About these data: all values are estimated by a machine-learned model of the named method and are neither calculated nor measured. Some random noise has been added.

Going by estimated r2SCAN, the interfacial dopant segregation energy for S substituting for Ge at the interface of ZrGe2 (C49) on Ge(110) (remark: an idealized interface) should be about -3.12 eV.
At the estimated r2SCAN+rVV10 level, the relaxed work of separation (impurity left on the energetically preferred surface) for a layer of Pd(001) on a substrate of bixbyite-type In2O3(110) with F at an areal density of 12.4 nm^-2 sandwiched between them (remark: this method failed a lab check: a work of adhesion's change between two substrates) is 1.11 J/m².
What does estimated HSE06 give for the defect-defect binding energy of an interstitial vanadium atom as a nearest neighbour of O substituting for Ge in SiGe, ordered as zinc blende (the real alloy is random) (remark: all defects neutral)? 2.3 eV.
Note on the H_i defect and one Li atom in an interstitial position side by side in wurtzite GaN: pair binding energy (energy of the isolated neutral defects minus that of the neutral pair) with estimated HSE06 is about 1.45 eV.
The estimated HSE06 defect-pair binding energy for the Ru_i defect and one Te atom in place of a host O atom on neighbouring sites in HfO2 (P21/c) (remark: all defects neutral) is 0.5 eV.
